According to ML-r2SCAN, RuRhO3 (Pnma, No. 62) has a heat of formation of -0.9 eV per atom.
At the ML-r2SCAN+rVV10 level, amorphous Nb25.4P3.1O71.4 (remark: a learned potential made the glass) shows a formation energy of -2.8 eV per atom.
At the ML-r2SCAN+rVV10 level, amorphous InSe (atomic ratio In:Se = 14:86) (remark: a learned potential made the glass) shows a formation energy of -0.1 eV per atom.
At the ML-PBEsol level, the (101) surface plane of ReLaN2 (P4/mmm, No. 123) shows an E_surf of 1.3 J m⁻².
According to ML-r2SCAN+rVV10, amorphous Sr16.8B15Zn8.4Ge4O55.8 (remark: a learned potential made the glass) has a dens. of 4.1 g cm⁻³.
At the ML-r2SCANh level, ThCaN2 (R-3m, No. 166) (remark: without LO-TO splitting) shows an ω_max(Γ) of 531 cm^-1.
At the ML-r2SCAN level, AgTi/amorphous HfO2 (remark: a learned potential made the glass) shows an unrelaxed work of separation of 2.2 J m⁻².
According to an ML model of a dielectric-dependent hybrid+SOC, the β-AlInxGa1−xO3 (x = 0.5)/β-AlxIn1−xGaO3 (x = 0.5) heterojunction, strained to β-Al0.75Ga1.25O3 (010) (remark: this method failed a lab check) has a CBO (second layer − the first layer) of -0.1 eV.